Estimates, from a fitted model

cubic Dy0.1Ho0.9 (Fm-3m) has an ML-estimated lattice constant a of 5.148 Å at room temperature.